Surrogate-model predictions

With ML-HSE, we obtain for Ba on Hf's site next to interstitial K in monoclinic HfO2 (space group P21/c) a binding energy Eb for neutral defects (positive means attraction) of 4.52 eV.